Machine-learning estimates (not calculations).

When the (100) surface of La3SnI3 (space group I4132) is calculated with ML-r2SCAN+rVV10, the work function Φ is 3.1 eV. When the AlN(10-10)/MoIr3 interface is calculated with ML-r2SCAN with HSE06 band edges (remark: this method failed a lab check), the barrier height ΦBn is 3.1 eV. We ran ML-DFT (r2SCAN) on amorphous La71Sr19Si10 oxide (remark: a learned potential made the glass) and found that its predicted band gap including tail states is 3.7 eV. When the In0.6875Al0.1875Ga0.125As/CdTe0.375S0.625 interface (substrate: GaSb(001)) is calculated with ML-HSE06+SOC (remark: this method failed a lab check), the band offset VBM(In0.6875Al0.1875Ga0.125As) − VBM(CdS0.625Te0.375) is 0.5 eV. We ran ML-DFT (r2SCAN) on hafnium in platinum at 500 K and found that its grain boundary segregation free energy is -0.1 eV. When amorphous Hf64Ni36 oxide is calculated with ML-DFT (r2SCAN) (remark: a learned potential made the glass), the static dielectric constant is 18. When 1L GeS on a Cu(111) electrode is calculated with ML-r2SCAN+rVV10 with HSE06 band edges (remark: this method failed a lab check), the barrier height ΦBn is 1.0 eV. We ran ML-DFT (r2SCAN) on a neutral Vac_Ca center in Ni3CrCa2P4 (space group #115) (calcium chemical potential at its upper limit) and found that its E_f is 3.6 eV. When Sb on Te's site in InSiTe (space group R-3m) is calculated with ML-r2SCAN+rVV10 with HSE06 band edges (remark: further charges may be stable), the E(0/1-) - E_VBM is 0.0 eV. We ran ML-r2SCAN+rVV10 with HSE06 band edges on Sn(100) deposited on bixbyite-type In2O3(110) and found that its barrier height ΦBn is -0.3 eV. When CoAl(110) deposited on ZnF2(100) is calculated with ML-r2SCAN+rVV10 (remark: this method failed a lab check), the work of separation W_sep is 1.0 J/m^2. We ran ML-r2SCAN+rVV10 on Ir2Sc2S3O3 (space group #155) (remark: without LO-TO splitting) and found that its ω_max(Γ) is 619 cm^-1. When amorphous Si29.8Zr3.1B1.4O61.8N3.9 is calculated with ML-r2SCAN with HSE06's shift (remark: a learned potential made the glass; this method failed a lab check), the predicted optical band gap Eg from the Tauc plot is 5.6 eV. When the (0001) surface of MgHf2Ta2C2 (space group P63/mmc) is calculated with ML-DFT (r2SCAN), the work function Φ is 4.1 eV. We ran ML-DFT (r2SCAN) on the (001) face of Y2NaOF5 (space group #119) and found that its ionization potential (IP) is 5.7 eV. When the (010) face of SnPtRuZrHfSe (space group #25) is calculated with ML-DFT (r2SCAN), the ionization potential (IP) is 4.0 eV. When Nb4Cd3Ga2P4O24 (space group P-1) is calculated with ML-DFT (r2SCAN), the E_form is -2.4 eV/atom. When thallium in palladium at 650 K is calculated with ML-DFT (r2SCAN), the grain boundary segregation free energy is -0.3 eV. When Pm-3m Ti3AlN(110) on Pca21 HfO2(110) is calculated with ML-r2SCAN+rVV10 with HSE06 band edges (remark: this method failed a lab check), the barrier height ΦBn is 1.5 eV. When GaRu2ScC (space group #63) is calculated with ML-DFT (r2SCAN), the E_form is -0.4 eV/atom. We ran ML-DFT (r2SCAN) on amorphous Si21.2Sc18.8O38.4N21.6 (remark: a learned potential made the glass) and found that its energy of formation is -2.5 eV/atom. We ran ML-r2SCAN with HSE06 band edges on Cl on O's site in Sr2HfGeO6 (space group Fm-3m) (remark: further charges may be stable) and found that its E(1+/0) - E_VBM is 5.3 eV. When the ZnO(10-10)/IrGe interface is calculated with ML-DFT (r2SCAN), the interfacial energy γ is 1.3 J/m^2. When La4Ti3O12(0001)/SrTa4O11(10-12) is calculated with ML-r2SCAN+rVV10 with HSE06 band edges, the band offset VBM(La4Ti3O12) − VBM(SrTa4O11) is 0.0 eV.